{"compound": "Al0.625Ga0.375As0.3125P0.6875–In0.25Al0.75P heterointerface, (001) orientation, at the in-plane lattice constant of GaP", "method": "ML-HSE06 + spin-orbit coupling", "remark": "this method failed a lab check", "electron barrier from the first layer into the second [eV]": -0.1}
{"compound": "Si–Si0.78125Ge0.21875 heterointerface, (110) orientation, at the in-plane lattice constant of GaAs", "method": "ML-HSE06 + spin-orbit coupling", "remark": "this method failed a lab check", "electron barrier from the first layer into the second [eV]": 0.1}